# A fitted model's guesses for real and hypothetical materials

Within ML-r2SCAN, Pt in hcp Co at 700 K is found to have a free energy of segregation to grain boundaries of -0.24 eV.

Within ML-r2SCAN, Pd in Mo at 800 K is found to have a free energy of segregation to grain boundaries of -1.14 eV.

Within ML-r2SCAN, Zn in Al at 700 K is found to have a free energy of segregation to grain boundaries of -0.16 eV.

Te dissolved in Ti at 500 K was studied in ML-r2SCAN, where its free energy of segregation to grain boundaries equals -0.46 eV.

Ti dissolved in Cu at 650 K was studied in ML-r2SCAN, where its free energy of segregation to grain boundaries equals -0.43 eV.

Within ML-r2SCAN, Tl dissolved in Rh at 850 K is found to have a free energy of segregation to grain boundaries of -0.79 eV.

Cu dissolved in Au at 600 K was studied in ML-r2SCAN, where its free energy of segregation to grain boundaries equals -0.15 eV.

Rh dissolved in Cu at 450 K was studied in ML-r2SCAN, where its free energy of segregation to grain boundaries equals -0.13 eV.

the Ru impurity in HCP Co at T = 550 K was studied in ML-r2SCAN, where its free energy of segregation to grain boundaries equals -0.20 eV.

Rh dissolved in Ti at 850 K was studied in ML-r2SCAN, where its free energy of segregation to grain boundaries equals -0.51 eV.

Within ML-r2SCAN, B dissolved in Rh at 450 K is found to have a free energy of segregation to grain boundaries of -1.22 eV.

Bi dissolved in Ag at 550 K was studied in ML-r2SCAN, where its free energy of segregation to grain boundaries equals -0.33 eV.

Within ML-r2SCAN, S dissolved in Al at 400 K is found to have a free energy of segregation to grain boundaries of -1.10 eV.

Within ML-r2SCAN, Zn dissolved in Mo at 650 K is found to have a free energy of segregation to grain boundaries of -0.55 eV.

K in Rh at 500 K was studied in ML-r2SCAN, where its free energy of segregation to grain boundaries equals -1.75 eV.

Within ML-r2SCAN, Cl dissolved in Au at 550 K is found to have a free energy of segregation to grain boundaries of -0.54 eV.